ML estimates

Calculations on triclinic Gd2Tl2SnGeS8 (P-1, #2) with ML-r2SCAN+rVV10 yield a mean electron mass of 1.05 electron masses.
Calculations on InRhCl6 (C2) with ML-r2SCAN+rVV10 yield a mean electron mass of 3.3 electron masses.
Calculations on monoclinic Cd2Ga6S11 (C2, #5) with ML-r²SCAN yield a mean electron mass of 0.257 electron masses.
With ML-r2SCAN+rVV10, we obtain for orthorhombic ordered Mg0.8Zn0.2O (Cmmm, #65) a mean electron mass of 0.35 electron masses.
With ML-r2SCAN+rVV10, we obtain for hexagonal NaBa4Ge3S10Br (P63, #173) a mean electron mass of 0.76 electron masses.
With ML-r²SCAN, we obtain for tetragonal Ta2FePtSn2 (I-42d, #122) a mean electron mass of 0.65 electron masses.
Calculations on triclinic Ca5Zr4V5Si6Se30 (P1, #1) with ML-r2SCAN+U yield a mean electron mass of 4.4 electron masses.
With ML-r2SCAN+U, we obtain for RaCrF4 (I4/mcm) a mean electron mass of 0.61 electron masses.
With ML-r2SCAN+rVV10, we obtain for tetragonal SrLiCaBiS4 (I4/mcm, #140) a mean electron mass of 0.28 electron masses.
With ML-r²SCAN, we obtain for YCu5O4 (C2/c) a mean electron mass of 1.13 electron masses.
With ML-r2SCAN+rVV10, we obtain for triclinic C30H28CuN8O6S2 (P-1, #2) a mean electron mass of 23.3 electron masses.
With ML-r²SCAN, we obtain for monoclinic V4ZnCuO12 (Pm, #6) a mean electron mass of 7.7 electron masses.
Calculations on monoclinic Cu2Te3PdSe6O27 (Cc, #9) with ML-r²SCAN yield a mean electron mass of 15.0 electron masses.
Calculations on triclinic C17H23NO4 (P1, #1) with ML-r2SCAN+rVV10 yield a mean electron mass of 8.6 electron masses.
With ML-r²SCAN, we obtain for GdYGa2O6 (Pmc21) a mean electron mass of 0.44 electron masses.
Calculations on monoclinic Al2O2Se (Pm, #6) with ML-r²SCAN yield a mean electron mass of 0.35 electron masses.
With ML-r2SCAN+rVV10, we obtain for tetragonal K4Ba5Yb2As2P4 (P-4m2, #115) a mean electron mass of 0.61 electron masses.
With ML-r2SCAN+rVV10, we obtain for trigonal LiInThCl6 (P-31c, #163) a mean electron mass of 11.7 electron masses.
With ML-r2SCAN+U, we obtain for rhombohedral Cs2HfMo3O12 (R32, #155) a mean electron mass of 3.4 electron masses.
With ML-r²SCAN, we obtain for orthorhombic NaTeCN (Ima2, #46) a mean electron mass of 0.78 electron masses.
Calculations on monoclinic TlIn3Cl8 (C2/m, #12) with ML-r2SCAN+rVV10 yield a mean electron mass of 1.08 electron masses.
Calculations on rhombohedral KNaIn2O4 (R-3m, #166) with ML-r2SCAN, over all directions yield a mean electron mass of 0.32 electron masses.
Calculations on ZnAlNOF6 (C2/m) with ML-r²SCAN yield a mean electron mass of 15.4 electron masses.
Calculations on trigonal InGa2P3 (P3m1, #156) with ML-r2SCAN+rVV10 yield a mean electron mass of 0.154 electron masses.